Ta2AlC(0001) [P63/mmc]/KMgH3(100) [Pm-3m] contact | ML-r2SCAN+rVV10 with HSE06 band edges (remark: this method failed a lab check) | n-SBH 1.1 eV
Au(100) [Fm-3m]/KCl(100) [Fm-3m] contact | ML-r2SCAN+rVV10 with HSE06 band edges (remark: this method failed a lab check) | n-SBH 3.4 eV